# Properties predicted by machine learning for materials that may not exist (not calculations)

Ca3TaCu8WO17 in P1 by ML-r2SCAN+U, with HSE06's ε∞ => static dielectric constant ε_0 17.5
a-Nb₀.₉Hf₀.₁O₂.₄₅ deposited on InP by ML-r2SCAN with hybrid band edges (remark: a learned potential made the glass; this method failed a lab check) => ΔE_c (barrier for electrons) 1.30 eV
Hf3Ni3PAs4 in Pm by ML-HSE06 => estimated VBM–CBM gap 0.00 eV
AuPd₂La₂ in Cmce, (0 1 0) facet by ML-r²SCAN => E_vac − E_F 3.22 eV
Mo2B on Cd2SeTe(110) by ML-r2SCAN with HSE06 band edges (remark: this method failed a lab check) => electron Schottky barrier -0.31 eV
amorphous Cr83Ti17 oxide by ML-r2SCAN+rVV10 (remark: a learned potential made the glass) => formation energy relative to the pure elements -2.21 eV/atom
SnTlCl₃ in Pnma by ML-r2SCAN+rVV10 (remark: without LO-TO splitting) => maximum zone-center phonon frequency (no LO-TO splitting) 240 cm^-1
Pd in P63/mmc, dilute La solute by ML-r²SCAN => solution energy relative to the elemental solute -2.75 eV
ScRbGeSe₃ in P2₁/m by ML-r2SCAN+rVV10 => m_e* 0.47 m0
In (101) on top of ScPtSb (100) by ML-r2SCAN+rVV10 (remark: this method failed a lab check) => W_sep 1.53 J/m2
Al, scandium dissolved at low concentration by ML-r²SCAN => solution energy relative to the elemental solute -1.22 eV
Bi₂Te₃ (0001) with a ScAl₃ (100) overlayer by ML-r2SCAN+rVV10 with HSE06 band edges (remark: this method failed a lab check) => electron Schottky barrier -0.79 eV
Co alloyed with Li (T = 500 K) by ML-r²SCAN => free energy of solute segregation to grain boundaries -0.25 eV
IrNi₃O₆ in R3, Ni vacancy by ML-r2SCAN+rVV10 with HSE06 band edges (remark: further charges may be stable) => trap level E_t − E_v (0/-) 0.45 eV
TlSi₂H₃S₃ in Pnma by ML-r2SCAN+rVV10 => m_e* 0.73 m0
SrGe₂O₄ in P-1 by ML-HSE06 => estimated VBM–CBM gap 4.12 eV
a-Se₅₃Ag₃₅Si₁₂ by ML-r2SCAN+rVV10 (remark: a learned potential made the glass) => mass density ρ_m 5.86 g/cc
La₂O₂Se (01-11)/Ba₂BiSbO₆ (11-20) interface by ML-r2SCAN+rVV10 with HSE06 band edges => band offset VBM(La₂O₂Se) − VBM(Ba₂BiSbO₆) 0.51 eV
a-Hf₀.₅₄Al₀.₂₆Zr₀.₂O₀.₉₇N₀.₆ by ML-r2SCAN with HSE06's shift (remark: a learned potential made the glass; this method failed a lab check) => estimated Tauc bandgap E_g 3.52 eV
Ba2BiInS5 in Cmc21 by ML-r²SCAN => direction-averaged phonon thermal conductivity of the isotopically pure crystal at 300 K from the Boltzmann transport equation with r2SCAN 1.47 W/m-K
crystalline Mo₃Fe/a-HfO₂ interface, with 4.5 interfacial O atoms per nm² by ML-r²SCAN (remark: a learned potential made the glass; this method failed a lab check) => effective work function 4.36 eV
GaPdMg₂ in Fm-3m, (1 1 1) facet by ML-r²SCAN => surface energy 0.88 J/m2
C2H9N4NaO3Fe in P-1 by ML-r2SCAN+rVV10 => ΔH_f -0.62 eV/atom
LiRh4GaS8 in F-43m by ML-r²SCAN => ΔH_f -0.78 eV/atom
FeKF₄ in Cmcm by ML-r2SCAN+U and HSE06 => static dielectric constant ε_0 7.7
a-SiO₂-TiO₂-Sc₂O₃-Al₂O₃ (molar ratio 38.5:33.3:14.7:13.5) by ML-r²SCAN (remark: a learned potential made the glass) => estimated bandgap with tail states 3.25 eV
VSe₂/monolayer SnSe₂ contact by ML-r2SCAN+rVV10 => unrelaxed work of adhesion 0.25 J/m2
BiScO₃/SrSn₀.₇₅Ti₀.₂₅O₃ (substrate: KTaO₃(001)) by an ML model of a dielectric-dependent hybrid + spin-orbit coupling (remark: this method failed a lab check) => band offset CBM(SrSn₀.₇₅Ti₀.₂₅O₃) − CBM(BiScO₃) 0.54 eV
amorphous Al32Sc31Si29Y8 oxynitride with 26% N by ML-HSE06 (remark: a learned potential made the glass) => estimated bandgap with tail states 4.26 eV
Zn0.625Cd0.375Se0.875Te0.125/In0.75Ga0.25As0.8125P0.1875 on In0.6875Ga0.3125As(001) by ML-HSE06 + spin-orbit coupling (remark: this method failed a lab check) => band offset VBM(Zn₀.₆₂₅Cd₀.₃₇₅Se₀.₈₇₅Te₀.₁₂₅) − VBM(In₀.₇₅Ga₀.₂₅As₀.₈₁₂₅P₀.₁₈₇₅) -0.53 eV
AlCr/a-SiO₂ interface by ML-r²SCAN (remark: a learned potential made the glass; this method failed a lab check) => effective work function 3.89 eV
V (110) deposited on rock salt-type KCl (001) by ML-r2SCAN+rVV10 with HSE06 band edges => electron Schottky barrier 1.43 eV